Surrogate-model predictions

| Compound | Symmetry | Case | Functional | Result |
|---|---|---|---|---|
| β-Si3N4 | P63/m | vacancy of Si next to interstitial Li | estimated HSE06 | binding energy (Fermi level at the conduction band's bottom) 3.04 eV |
| HfSiO4 | I41/amd | Mo_Hf-P_Si pair | ML-predicted HSE06 | energy gain upon Mo_Hf(0) + P_Si(+1) → Mo_Hf–P_Si(+1) 0.11 eV |
| rutile SnO2 | P42/mnm | one Ca atom in place of a host Sn atom adjacent to Ga occupying one Sn site | surrogate HSE06 | binding energy for Ca_Sn(-2) + Ga_Sn(-1) → Ca_Sn–Ga_Sn(-3) -0.7 eV |
| 4H-SiC | P63mc | Pd on the C site next to a vacant C site | surrogate HSE06 | fixed-charge binding energy (q = +3) 0.74 eV |
| bixbyite In2O3 | - | F_O-P_O pair | estimated HSE06 | stabilization energy of the pair in F_O(+1) + P_O(+3) → F_O–P_O(+4) -0.67 eV |
| α-Al2O3 | R-3c | single Sc atom replacing Al and an extra O atom between lattice sites side by side | surrogate HSE06 | binding energy of the complex formed via Sc_Al(0) + O_i(0) → Sc_Al–O_i(0) 0.6 eV |
| α-quartz SiO2 | - | F_i-Li_i complex | ML-estimated HSE06 | binding energy (positive if they attract) (F_i(-1) + Li_i(+1) → F_i–Li_i(0)) 1.49 eV |
| β-Ga2O3 | - | nearest-neighbor pair of O at a Ga site and I replacing an O atom | ML-predicted HSE06 | binding energy at E_F = mid-gap 1.54 eV |